Surrogate-model predictions

Task: estimate the ML-predicted HSE06 result for the (H_i–P_Ga) defect complex in wurtzite GaN (No. 186).
Answer: association energy (positive if bound) for Fermi level at the conduction band minimum 1.5 eV

Task: estimate the ML-HSE06 result for P on Si's site next to Y on Si's site in alpha-quartz SiO2 (P3221) (remark: shallow levels aren't counted).
Answer: ε(2-/0) − E_v 6.66 eV

Q: What does ML-estimated HSE06 give for the (W_Hf–S_O) defect complex in ferroelectric orthorhombic HfO2?
A: The association energy (positive if bound) for (S_O-W_Hf)′′′′′′ from S_O× + W_Hf′′′′′′ is 1.1 eV.

Q: What does surrogate HSE06 give for Al on Zr's site next to interstitial N in HfZrO4 (Pc) (an ordered alloy)?
A: The association energy (positive if bound) for Fermi level at the conduction band minimum is 0.13 eV.

Task: estimate the estimated HSE06 result for Si on Al's site next to Zn on Al's site in wurtzite AlN (P63mc) (remark: shallow levels aren't counted).
Answer: E_c − ε(0/+) 5.19 eV

Q: What does ML-HSE06 give for the (Ge_Be–F_O) defect complex in wurtzite BeO (No. 186)?
A: The association energy (positive if bound) for neutral defects is 2.54 eV.

Q: What does surrogate r2SCAN give for hafnium hopping between interstitial positions in zinc-blende GaP (4+ charge state)?
A: The migration barrier is 2.03 eV.

Task: estimate the surrogate HSE06 result for the (Pd_Ge–Bi_Ge) defect complex in α-Ge.
Answer: association energy (positive if bound) for neutral defects 0.86 eV

Q: What does ML-predicted r2SCAN give for nitrogen hopping between interstitial positions in monoclinic ZrO2 (1+ charge state)?
A: The migration barrier is 2.23 eV.

Task: estimate the ML-predicted HSE06 result for the (N_i–Be_Ga) defect complex in β-Ga2O3 (No. 12).
Answer: association energy (positive if bound) for neutral defects 2.38 eV

Task: estimate the ML-estimated HSE06 result for the (Ge_Ga–Be_Ga) defect complex in zinc-blende GaAs.
Answer: association energy (positive if bound) for (Be_Ga-Ge_Ga)× from Be_Ga′ + Ge_Ga• 0.27 eV

Q: What does ML-predicted HSE06 give for the (V_O–Ca_Mg) defect complex in B1 MgO?
A: The association energy (positive if bound) for (Ca_Mg-V_O)× from Ca_Mg× + V_O× is 0.1 eV.